Predictions of a model fitted to DFT for materials that may not exist (not calculations):

| compound | symmetry | case | method | antisite pair formation energy (nearby sites) [eV] |
|---|---|---|---|---|
| NiTa4P | Pbam, orthorhombic | paired P-on-Ni and Ni-on-P antisites, charge: 0 | ML-r2SCAN+rVV10 | 1.33 |
| SmPdHgTl | F-43m | Hg and Tl on each other's sites, charge: 0 | ML-r2SCAN meta-GGA | 0.12 |
| Tc2MnS6 | Pbcn, orthorhombic | paired Tc-on-Mn and Mn-on-Tc antisites, charge: 0 | ML-r2SCAN meta-GGA | 0.51 |
| GaCo | Pm-3m, cubic | paired Co-on-Ga and Ga-on-Co antisites, charge: 0 | ML-r2SCAN meta-GGA | 2.24 |
| Ti2PdIn | P21/m | Pd and Ti on each other's sites, charge: 0 | ML-r2SCAN+rVV10 | 0.84 |
| TiLaB | P4/nmm, tetragonal | paired La-on-Ti and Ti-on-La antisites, charge: 0 | ML-r2SCAN meta-GGA | 2.87 |
| Sm3Y14In3Ru15Pt2 | P4/mmm | Sm and Y on each other's sites, charge: 0 | ML-r2SCAN meta-GGA | -0.17 |
| C4F8N2O3 | P21/c, monoclinic | paired N-on-O and O-on-N antisites, charge: 0 | ML-r2SCAN+rVV10 | 2.63 |
| Bi2Ba9Te6 | P21/c, monoclinic | paired Ba-on-Te and Te-on-Ba antisites, charge: 0 | ML-r2SCAN+rVV10 | 5.23 |
| Sm2SnGeO7 | P41212 | Ge and Sm on each other's sites, charge: 0 | ML-r2SCAN meta-GGA | 3.70 |
| Pd4Sr3Si2 | C2/m, monoclinic | paired Pd-on-Sr and Sr-on-Pd antisites, charge: 0 | ML-r2SCAN meta-GGA | 2.96 |
| Y9Se2 | Pbam, orthorhombic | paired Se-on-Y and Y-on-Se antisites, charge: 0 | ML-r2SCAN meta-GGA | 2.60 |
| BiIn2RuO8 | Cmmm | Bi and In on each other's sites, charge: 0 | ML-r2SCAN meta-GGA | 0.34 |
| InRu | Pm-3m, cubic | paired In-on-Ru and Ru-on-In antisites, charge: 0 | ML-r2SCAN meta-GGA | 1.66 |
| Sr3Ga2O6 | I4/mmm | Ga and Sr on each other's sites, charge: 0 | ML-r2SCAN meta-GGA | 3.71 |
| Au7PdZnCa | I-4m2, tetragonal | paired Au-on-Pd and Pd-on-Au antisites, charge: 0 | ML-r2SCAN meta-GGA | -0.01 |